1. Ta3N5(001) [Cmcm] with a ScPd3(100) [Pm-3m] overlayer: ML-r2SCAN+rVV10 with HSE06 band edges (remark: this method failed a lab check) n-SBH 0.23 eV
2. LaCuOS(102) [P4/nmm]/LuNiSb(110) [F-43m] heterointerface: ML-r2SCAN+rVV10 with HSE06 band edges VBO (LaCuOS − LuNiSb) -1.46 eV
3. Tm3Tl2Cr3S10 (space group P21/m): ML-r²SCAN (remark: 4f levels left out) estimated energy band gap 0.37 eV
4. orthorhombic TiHfC (space group #65): ML-r²SCAN bulk resistivity at room temperature 22.4 micro-ohm cm
5. triclinic TiK3F6 (space group #2), fluorine vacancy hopping, ion charge: -1, path: the easiest: ML-HSE06 on a learned potential's paths barrier height for migration 0.38 eV
6. orthorhombic RaGe2O5 (space group #62), germanium-site antimony (Sb(Ge)): ML-r2SCAN with HSE06 band edges (remark: further charges may be stable) (0/-) charge transition level above the VBM 3.57 eV
7. NaLaSiSe4 (space group P21), neutral Se vacancy, Se-rich: ML-r²SCAN ΔEf 2.35 eV
8. monoclinic SrB2O4 (strontium metaborate) (space group #14), (0 0 1)-oriented surface: ML-r2SCAN+rVV10 ionization potential 6.08 eV
9. amorphous In0.6Si0.4O1.7 gate dielectric on GaN: ML-r2SCAN with hybrid band edges (remark: a learned potential made the glass; this method failed a lab check) electron barrier height -0.14 eV
10. trigonal ordered Ba0.5Sr0.5ZnOSe (space group #156): ML-r²SCAN (remark: without LO-TO splitting) highest optical phonon frequency at Γ 597 cm⁻¹
11. K4Na6Be2Hg3Te5 (space group P21/m): ML-HSE06 with spin-orbit coupling where it matters, over all directions average electron effective mass 0.43 m_e
12. BaSc4Si5O17 (space group P21/m): ML-r²SCAN estimated energy band gap 5.22 eV
13. ScTaO4(110) [P2/c] with an YP(100) [Fm-3m] overlayer, fit 2: ML-r2SCAN+rVV10 with HSE06 band edges (remark: this method failed a lab check) n-SBH 1.53 eV
14. hexagonal Cu9TiSi3Po (space group #189): ML-PBEsol+SOC bulk resistivity at room temperature 36.5 micro-ohm cm
15. monoclinic ArSe2 (space group #4): ML-r2SCAN+rVV10 estimated energy band gap 1.60 eV
16. Al0.5625Ga0.4375As0.75P0.25/AlAs0.3125P0.6875, pseudomorphic on Zn0.5Mg0.5Se(001): ML-HSE06+SOC (remark: this method failed a lab check) CBO (AlAs0.3125P0.6875 − Al0.5625Ga0.4375As0.75P0.25) -0.36 eV